| crystal | space group | theory | reflectivity for light of wavelength 450 nm [%] |
|---|---|---|---|
| Ti₂VGe₂ | P4/mbm, no. 127 | ML-r²SCAN | 47.2 |
| LaYGaAl | F-43m | ML-r²SCAN | 62.2 |
| Be₃ZnAg₄Bi₁₆ | Amm2, no. 38 | ML-r²SCAN | 66.5 |
| PdCu3Ga8 | P4/mmm | ML-r²SCAN | 72.4 |
| Hf₈Ti₄Sn₄PN₃ | P1̄, no. 2 | ML-r²SCAN | 47.9 |
| Sr3Y3In21Cu15Sn | Imm2 | ML-r²SCAN | 64.7 |
| Nb₂Pd₄Pt | C2/m, no. 12 | ML-r²SCAN | 56.8 |
| HfNb₂AlNi₂Ge₂ | P3m1, no. 156 | ML-r²SCAN | 49.5 |
| BaRh₂In₂ | C2/m, no. 12 | ML-r²SCAN | 50.5 |
| Ir₄AuIn₅ | P4/mmm, no. 123 | ML-r²SCAN | 45.2 |
| Pt3Cu | Pmm2 | ML-r²SCAN | 65.1 |
| Sc₂Ti₃Mg₂ | R3m, no. 160 | ML-r²SCAN | 57.2 |
| AlPtN | P4/nmm | ML-r²SCAN | 37.5 |
| Si12IrRhAu10 | Immm | ML-r²SCAN | 50.0 |
| SrPt2Zn4 | P42/mnm | ML-r²SCAN | 52.8 |
| LiNi₄SbP | P4/nmm, no. 129 | ML-r²SCAN | 43.8 |
| NaZrIn₄IrPbAu₂ | P3m1, no. 156 | ML-r²SCAN | 55.6 |
| Ti₂SiIr₃ | P4/mmm, no. 123 | ML-r²SCAN | 53.1 |
| Sr2Pd3InSn4 | P-4m2 | ML-r²SCAN | 42.5 |
| Fe₂SnTe₄Pd₈ | P3̄m1, no. 164 | ML-r2SCAN+rVV10 | 51.2 |
| Rh₃Co₈ | Immm, no. 71 | ML-r²SCAN | 61.8 |
| Ta₃ZnN | P4/mbm, no. 127 | ML-r²SCAN | 52.2 |
| Sb₂NbAu₂ | I4/mmm, no. 139 | ML-r²SCAN | 57.3 |
| TlCoPaS₃ | Cmcm, no. 63 | ML-r²SCAN | 32.1 |